Surrogate-model predictions

Calculations on a single Sb atom replacing Si next to Mn at an interstitial site in silicon with ML-predicted HSE06 yield a binding energy of the neutral pair of 0.2 eV. Calculations on lanthanum hopping via vacancies in AlAs (space group F-43m) (zinc-blende, on Al's site, paired with a vacancy of Al, charge -3) with estimated r2SCAN yield a migration energy of 2.32 eV. Calculations on the 1NN complex of a single Ta atom replacing Si with one S atom in place of a host N atom in beta-Si3N4 (space group P63/m) with ML-HSE06 yield a binding energy in the neutral charge state of 1.77 eV. With ML-estimated r2SCAN, we obtain for the Mn_Si-V_Si pair in orthorhombic NiSi a migration barrier of 1.75 eV. Calculations on a complex of a silver atom occupying a silicon site and zirconium at a hafnium site in hafnon, HfSiO4 with ML-HSE06 yield a reaction energy gain for Ag_Si(-3) + Zr_Hf(0) → Ag_Si–Zr_Hf(-3) of 0.23 eV. With surrogate HSE06, we obtain for a complex of rhenium at an aluminum site and interstitial hydrogen in α-Al2O3 a binding energy (positive if they attract) (Re_Al(+1) + H_i(+1) → Re_Al–H_i(+2)) of -0.25 eV. Calculations on a complex of Ta substituting for Zn and interstitial H in wurtzite ZnO with ML-estimated HSE06 yield a pair binding energy for a Fermi level at the conduction band's bottom of -0.3 eV. Calculations on the 0 state of Mg interstitial in germanium with estimated HSE06 yield a migration barrier of 1.16 eV. Calculations on fluorine replacing an oxygen atom beside boron replacing an yttrium atom in bixbyite Y2O3 with surrogate HSE06 yield a binding energy of the pair in charge state +3 of 0.27 eV. With ML-estimated r2SCAN, we obtain for S in interstitial configuration carrying total charge -2 in SiGe, ordered as zinc blende (the real alloy is random) an energy barrier for diffusion (excluding formation) of 1.28 eV. Calculations on a Be_i interstitial beside B substituting for Zr in m-ZrO2 with ML-predicted HSE06 yield a binding energy (positive if they attract) (B_Zr(-2) + Be_i(0) → B_Zr–Be_i(-2)) of 2.09 eV. Calculations on vacancy-assisted Mo on Ta sites (with V_Ta) in TaC (space group Fm-3m) (rock-salt) with ML-r2SCAN yield an energy barrier for diffusion (excluding formation) of 5.02 eV. Calculations on Ru_Si with a neighbouring V_Si carrying total charge +1 in SiC (space group P63mc) (4H) with ML-predicted r2SCAN yield a migration enthalpy of 4.62 eV. Calculations on Br(i) carrying total charge +3 in GeO2 (space group P42/mnm) (rutile) with estimated r2SCAN yield a long-range migration barrier of 1.61 eV. With ML-HSE06, we obtain for the Br_O-Lu_Hf complex in monoclinic HfO2 (remark: shallow levels aren't counted) a ε(+2/0) above the valence band maximum of 1.08 eV. Calculations on the Au_C-O_C complex in cubic diamond (C) with surrogate HSE06 yield a Fermi-level-dependent binding energy at mid-gap of 5.06 eV.